Surrogate-model predictions

ML-predicted r2SCAN+rVV10 predicts that Cmcm Sr3Sn2O7(100) on P21/c NdS2(010) has a work of interfacial separation of 0.9 J m-2. ML-predicted r2SCAN+rVV10 predicts that NiAl(110) in contact with NbC(001) (remark: this method has passed no lab check, and failed one on pairs that react) has a work of separation (WoS) of 2.19 J m-2. ML-predicted r2SCAN+rVV10 gives AlB2-type YSi2(10-10) grown on AgInSe2(101) (remark: this method failed a lab check: work of separation) a work of interfacial separation of 0.87 J m-2. ML-predicted r2SCAN+rVV10 gives Ti8Se3(20-1) grown on AlAs(110) (remark: this method failed a lab check: work of separation) a work of interfacial separation of 2.66 J m-2. ML-predicted r2SCAN+rVV10 gives Bi2SiO5(100) grown on InGa3N4(010) [wurtzite (11-20)] a work of interfacial separation of 2.61 J m-2. ML-predicted r2SCAN+rVV10 predicts that cubic La(100) grown on Cu3Au(111) has a work of interfacial separation of 2.58 J m-2. ML-predicted r2SCAN+rVV10 gives ZrRh3(100) grown on CaMg2Sb2(0001) (remark: this method failed a lab check: work of separation) a work of interfacial separation of 2.53 J m-2. ML-predicted r2SCAN+rVV10 predicts that LaInO3(100) grown on PrOI(001) has a work of interfacial separation of 0.29 J m-2. ML-predicted r2SCAN+rVV10 predicts that TiSb2(101) grown on Rh(100) has a work of interfacial separation of 3.93 J m-2. ML-predicted r2SCAN+rVV10 gives Fm-3m Ni(111) on Pm-3n W(111) a work of interfacial separation of 4.9 J m-2. ML-predicted r2SCAN+rVV10 predicts that Cu6Sn5(001) grown on tetragonal YSi2(001) has a work of interfacial separation of 1.92 J m-2. ML-predicted r2SCAN+rVV10 gives Nb3Si(110) grown on Li(100) a work of interfacial separation of 1.89 J m-2. ML-predicted r2SCAN+rVV10 predicts that Hf5Al3N(10-10) grown on CaZrO3(001) (remark: this method failed a lab check: work of separation) has a work of interfacial separation of 1.82 J m-2. ML-predicted r2SCAN+rVV10 predicts that TiO(20-1) grown on hexagonal NbN(10-12) has a work of interfacial separation of 3.76 J m-2. ML-predicted r2SCAN+rVV10 predicts that Rh(110) grown on AgScO2(0001) (remark: this method failed a lab check: work of separation) has a work of interfacial separation of 2.32 J m-2. ML-predicted r2SCAN+rVV10 predicts that YbPd(111) grown on Ba2NF(0001) (remark: this method failed a lab check: work of separation) has a work of interfacial separation of 1.33 J m-2.